Estimates for ideal, clean interfaces

titanium nitride (100)/Ca2PI(10-14) interface / surrogate r²SCAN+rVV10 (remark: this method failed a lab check: work of separation) / work of separation 0.58 J/m²
iridium(001) in contact with Ru-terminated caesium chloride-type ruthenium monosilicide (111) / surrogate r²SCAN+rVV10 (remark: this method has passed no lab check, and failed one on pairs that react) / work of separation 4.42 J/m²
barium metasilicate (001)/boron suboxide (0001) interface / surrogate r²SCAN+rVV10 / work of separation 1.42 J/m²
potassium bromide (100)/rubidium oxide (110) interface / surrogate r²SCAN+rVV10 / work of separation 0.41 J/m²
tetragonal hafnium oxide (100)/lanthanum niobate (010) interface / surrogate r²SCAN+rVV10 / work of separation 1.46 J/m²
Ta4AlC3(0001)/Co2FeGa(100) interface / surrogate r²SCAN+rVV10 / work of separation 5.03 J/m²
P6/mmm ThNi2(0001) on Pnma Co2Si(100) / surrogate r²SCAN+rVV10 / work of separation 4.64 J/m²
HoHg(110)/vanadium nitride (100) interface / surrogate r²SCAN+rVV10 / work of separation 2.21 J/m²